ML-r²SCAN+U and HSE06 predicts that CaV₂Se₄ (P2₁/m) has a static dielectric constant of 16.7. ML-r²SCAN+rVV10 predicts that vanadium (100) grown on TmTl (110), lattice match 2 (remark: this method failed a lab check) has a work of separation of 2.60 J/m². ML-r2SCAN gives the ScEr₃S₆(100) surface (P2₁/m) (from the bulk band edges) (remark: 4f levels left out) an ionization potential of 5.55 eV. ML-r²SCAN+rVV10 gives KGe (P2₁/c) a hole mass of 1.68 m_e. ML-r²SCAN+rVV10 gives amorphous Si44Al37Fe19 oxide (remark: a learned potential made the glass) a density of 2.91 g/cm³. ML-r2SCAN gives amorphous SiO2/HfO2 with an oxide layer of 75% Cs and 25% Ra (remark: a learned potential made the glass; this method failed a lab check; the HfO2 is largely crystalline) a threshold shift of -2.056 V. ML-HSE06 predicts that amorphous Ta₁₄.₄La₁₀.₈Sn₇.₅O₆₇.₃ (remark: a learned potential made the glass) has an estimated gap with tail states of 4.79 eV. an ML model of the study of a defect (r²SCAN, against HSE06's band edges, with one trapped carrier's self-interaction removed) predicts that a gallium atom occupying a silicon lattice site in Zn₂SiO₄ phase IV (remark: further charges may be stable) has a defect's formation energy in mid-gap, under the growth that favours it of 1.65 eV. ML-r2SCAN gives Zr₃WN₆ (Cmc2₁) a static dielectric constant of 23.8. ML-r²SCAN+rVV10 with HSE06 band edges gives Fm-3m TiC(100) on C2/c Bi2Ti4O11(100) (remark: this method failed a lab check) an electron barrier of 0.86 eV. ML-HSE06 predicts that the SrLaGaSnO₆(101) surface (Pc) (from the bulk band edges) has an ionization potential of 6.45 eV. ML-r²SCAN+rVV10 with HSE06 band edges predicts that tin selenide (100) [Pnma] on Ge₄As₂Te₇ (0001) has a valence offset (film less substrate) of -0.24 eV. ML-r²SCAN+rVV10 predicts that In(101) on Ti2N(101) (anti-rutile structure) (remark: this method failed a lab check) has a work of separation of 2.33 J/m². ML-r²SCAN+rVV10 with HSE06 band edges gives potassium fluoride (100) on InGaO₃ (101̄2) a valence offset (film less substrate) of -1.20 eV. ML-r²SCAN+U gives the CuCrF₆(011̄2) surface (R3̄) (from the bulk band edges) an ionization potential of 8.93 eV. an ML model of the study of a defect (r²SCAN+rVV10, against HSE06's band edges) predicts that a phosphorus atom occupying a sulfur lattice site in AgGaTeS (Cc) (remark: further charges may be stable) has a defect's formation energy in mid-gap, under the growth that favours it of 0.64 eV.